Surrogate-model predictions for known or invented materials (not calculations)

compound  space group  functional  ratio of bulk modulus to shear modulus
Zn3Ga2Se6  R3  ML-r2SCAN+rVV10  1.8
WMoPt2  P4/mmm  ML-DFT (r2SCAN)  1.9